# Neural-network predictions for known or invented materials (not first-principles results)

Crystal	Method	Remark	Electron Schottky barrier [eV]
Sc3Si5 on ZnO(10-10)	ML-r2SCAN with HSE06 band edges	this method failed a lab check	-0.4
PdSn<sub>3</sub> on c-BN(001)	ML-r2SCAN with HSE06 band edges	this method failed a lab check	3.3
MgRh on Ge(111)	ML-r2SCAN with HSE06 band edges	this method failed a lab check	0.6
Ta<sub>2</sub>Ni on Si(110), with C segregated at the interface	ML-r2SCAN with HSE06 band edges	this method failed a lab check	0.5
Rh<sub>3</sub>Se<sub>8</sub> on AlGaAs<sub>2</sub>(001)	ML-r2SCAN with HSE06 band edges	this method failed a lab check	1.0
VGe<sub>2</sub> on GaP(001)	ML-r2SCAN with HSE06 band edges	this method failed a lab check	1.2
Rh<sub>2</sub>Ge on α-Ga<sub>2</sub>O<sub>3</sub>(0001)	ML-r2SCAN with HSE06 band edges	this method failed a lab check	1.5
Pt<sub>3</sub>Ga on ZnO(000-1)	ML-r2SCAN with HSE06 band edges	this method failed a lab check	0.2